Estimates, from a fitted model

Table. ML-estimated band-gap energy [eV].
Bi1.26Sb0.74Se2.73S0.27, 0.8
Na0.8K0.2InTe2, 1.6
CuSO3, 3.2
Al2Te1.8S1.2, 2.7
SnGe2S6, 3.0
OS, 3.5
ZnBi2Te4 (Fd-3m), 0.35
KB2Se6, 2.3
Cs4BiTe3I13, 1.4
PrH5C4SCl2O7, 4.5
Al0.1Ga0.9N (F-43m), 3.5
RuBrO (P4/nmm), 1.3
In0.77Ga0.23P, 1.6
ZnCInN3 (P63mc), 2.9
Cd4S2I3, 2.5
Ba6Al3.85Ga0.15B14O33 (P-1), 4.4